Crystal, Symmetry, System, Theory, Remark, Result
"a-Si–Te–Se–S (29 at.% Si, 40 at.% Te, 18 at.% Se and 13 at.% S)", -, -, ML-r²SCAN with HSE06's shift, a learned potential made the glass; this method failed a lab check, predicted Tauc gap 1.36 eV
SnBe2SiAs4, I-4, nickel-for-tin substitution, ML-hybrid DFT (HSE06), further charges may be stable, transition level above valence band (0/-1) 0.18 eV
P2_13 RuSi(110) on top of F-43m BeTe(110), -, -, ML-r²SCAN+rVV10 with HSE06 band edges, -, valence offset (film less substrate) 0.74 eV
Bi2Te7P6W5, P-31m, -, ML-hybrid DFT (HSE06), -, predicted band gap 0.45 eV